# Output of a DFT surrogate for real and hypothetical materials (not calculations)

| Compound | Symmetry | Functional | Remark | Estimated VBM–CBM gap [eV] |
|---|---|---|---|---|
| CeKCsF₆ | P3̄1c, no. 163 | ML-HSE06 hybrid DFT | - | 5.57 |
| Nb₂BaF₁₁ | Ibam, no. 72 | ML-HSE06 hybrid DFT | - | 0.08 |
| MgTi3N | Cmcm | ML-HSE06 hybrid DFT | - | 0.00 |
| CuPrO₃ | Imma, no. 74 | ML-HSE06 hybrid DFT | 4f levels left out | 1.51 |
| Au₂Al₂MgS₆ | C2, no. 5 | ML-HSE06 hybrid DFT | - | 2.03 |
| MnMgCaK₄P₁₅ | P1̄, no. 2 | ML-GW (G0W0@r²SCAN) | - | 1.29 |
| MoNaRb₂Cl₆ | Fm3̄m, no. 225 | ML-HSE06 hybrid DFT | - | 3.44 |
| SbGaO₄ | I4₁/amd, no. 141 | ML-HSE06 hybrid DFT | - | 2.71 |
| Hf₄BaTe₈ | R3̄m, no. 166 | ML-HSE06 hybrid DFT | - | 0.00 |
| Zn₃Sr₆Sb₄As₂ | Cmc2₁, no. 36 | ML-HSE06 hybrid DFT | - | 0.81 |
| AgFeTi2O6 | R3m | ML-HSE06 hybrid DFT | - | 3.00 |
| Al₃AgLa₄H₁₂ | C2/c, no. 15 | ML-HSE06 hybrid DFT | - | 0.32 |
| Y8Al6Fe6Ge6C5 | C2/m | ML-HSE06 hybrid DFT | - | 0.00 |
| Co₂V₆NdTe₃S₁₂ | P1, no. 1 | ML-HSE06 hybrid DFT | 4f levels left out | 0.81 |
| RuHfBa₂O₆ | I4/m, no. 87 | ML-HSE06 hybrid DFT | - | 1.12 |
| PuNaK₂Br₆ | P2₁/c, no. 14 | ML-HSE06 hybrid DFT | - | 3.57 |
| ScK₄TeS₃ | R3, no. 146 | ML-HSE06 hybrid DFT | - | 1.55 |
| TaTiO₃F₃ | R3, no. 146 | ML-HSE06 hybrid DFT | - | 4.69 |
| PdBi₅Na₆O₁₅ | Pm, no. 6 | ML-DD-r²SCANH | - | 1.46 |
| CrNb3Se6 | P1 | ML-HSE06 hybrid DFT | - | 0.00 |
| Ag2IrF7 | C2/c | ML-HSE06 hybrid DFT | - | 2.08 |
| Ga2TaO3 | P21/c | ML-HSE06 hybrid DFT | - | 0.00 |
| LaTi12As16 | Cm | ML-HSE06 hybrid DFT | - | 0.00 |
| Al₄Co₂S₉ | P3̄c1, no. 165 | ML-GW (G0W0@HSE06) | - | 1.89 |
| URb₂SCl₅ | I4mm, no. 107 | ML-HSE06 hybrid DFT | - | 2.97 |
| BiLa₃Te₂ | Immm, no. 71 | ML-HSE06 hybrid DFT | - | 0.00 |
| La₂Se | Pnma, no. 62 | ML-HSE06 hybrid DFT | - | 0.00 |
| CuSm₂BaO₅ | P4/mbm, no. 127 | ML-HSE06 hybrid DFT | 4f levels left out | 3.72 |
| Mo₆PtS₈ | P1, no. 1 | ML-HSE06 hybrid DFT | - | 0.19 |
| Ga₂TeSe | P6₃mc, no. 186 | ML-HSE06 hybrid DFT | - | 1.19 |
| Cu4(O2)3 | Cc | ML-HSE06 hybrid DFT | - | 1.42 |
| K₃MnGa₂O₁₀H₄ | P2/c, no. 13 | ML-HSE06 hybrid DFT | - | 1.87 |